* FeCoNiGe [No. 216]: ML-r2SCAN ħω_p 5.97 eV
* bcc Mo, single zinc impurity atom: ML-r2SCAN solution energy referenced to the solute's elemental chemical potential 0.47 eV
* Sr$_3$Ir$_3$Al$_8$ [No. 71]: ML-r2SCAN estimated electronic band gap 0.00 eV
* Rb$_3$CoO$_3$ [No. 12]: ML-r2SCAN G-modulus 13.4 GPa
* Cu$_2$ZnIn$_2$S$_5$ [No. 8], (2 0 $\bar{1}$) surface plane: ML-r2SCAN+rVV10 E$_{surf}$ 0.71 J/m2
* Cmcm VB(010) on R3m InGaZnO4(11-20): ML-r2SCAN+rVV10 (remark: this method failed a lab check) interfacial work of separation 3.00 J/m2
* C3H8NO5P [P21/c], (010) surface: ML-r2SCAN+rVV10 valence band maximum below the vacuum level 6.73 eV
* CaMo$_4$O$_9$ [No. 85], V$_\text{Ca}$ migration, ion charge: 2, path: the easiest: ML-HSE06 on a learned potential's paths E$_m$ 3.36 eV
* TiCr$_2$/ZnO(000$\bar{1}$) Schottky contact: ML-r2SCAN with HSE06 band edges (remark: this method failed a lab check) barrier height Φ$_{Bn}$ 0.18 eV
* In$_x$Ga$_{1-x}$As (x = 0.3125)/ZnTe interface (substrate: InP(001)): ML-HSE06 + SOC (remark: this method failed a lab check) valence-band offset (first layer minus the second layer) -0.01 eV
* GeS monolayer in contact with Mg(0001): ML-r2SCAN+rVV10 work per unit area to rigidly separate the interface 0.69 J/m2
* ZnGa$_2$S$_4$ [No. 82], Ir-on-Ga substitution (Ir$_\text{Ga}$), at the defect's most favorable μ limit: ML-r2SCAN with HSE06 band edges (remark: further charges may be stable) defect formation energy at mid-gap 2.20 eV
* Co$_5$Os$_6$ [No. 65], (1 3 1) surface plane: ML-r2SCAN adsorption energy E$_{ads}$ of O at the r2SCAN level -0.56 eV
* amorphous Ge39Sr36P25 oxide: ML-r2SCAN+rVV10 (remark: a learned potential made the glass) formation energy per atom -2.52 eV/atom
* Ag$_3$Ga [No. 59], (1 0 0) surface plane: ML-r2SCAN workfunction 4.54 eV
* La$_2$Ni$_3$AuSn$_4$ [No. 115], Au–La antisite pair, charge: 0: ML-r2SCAN ΔE for site exchange of a nearby atom pair 2.90 eV